Predictions of a model fitted to DFT (not calculations)

ML-DFT-r2SCAN run on rhombohedral W7Mn (R-3m) finished: cohesive energy with SOC = 7.0 eV/atom
ML-DFT-HSE06 run on cubic Li2NiSn (F-43m) finished: bandgap calculated with spin–orbit coupling (SOC) = 0.0 eV
ML-r2SCAN+rVV10 shifted to the HSE06 gap run on PtSe2S6 (C2) finished: direct absorption coefficient at 589 nm = 2 per μm
ML-r2SCAN+SOC run on orthorhombic Zn2Te2Pb3O11 (Pbcm) finished: coefficient α of the linear-in-k spin splitting in the conduction band = 0.000 eV Å
ML-r2SCAN+rVV10 and r2SCAN run on K2RbAlP2 (Cc) finished: electron-polaron binding energy Eb = 32 meV
ML-DFT-r2SCAN run on tetragonal RhCo4 (I4/m) finished: DOS at EF with SOC = 0.8 per eV per atom
ML-r2SCAN+rVV10 with HSE06 band edges run on tetragonal Ga2SeS2 (I41md), Se-on-S antisite defect, in the growth that favours it most (remark: further charges may be stable) finished: charge-state -1 formation energy (EF at the VB maximum) = 3.6 eV
ML-r2SCAN+rVV10 run on interface between Rh(001) and TiSi(210) (remark: this method failed a lab check) finished: Wad (capped at 2γ_metal) = 5 J/m2
ML-DFT-r2SCAN run on tetragonal Sr2AlV6Ni5Pd27N (P4mm) finished: real part of the dielectric function at 633 nm = -8
ML-DFT-r2SCAN run on rhombohedral ScRh3Pd3 (R3m) finished: reflectance (λ = 450 nm) = 61 %
ML-DFT-r2SCAN run on tetragonal Hf8ZrScZn2 (P4mm) finished: unscreened Drude plasma energy = 3.3 eV
ML-DFT-r2SCAN run on tetragonal Mn2FeZn5 (I4/mmm) finished: saturation magnetisation μ_0M_s = 0.89 T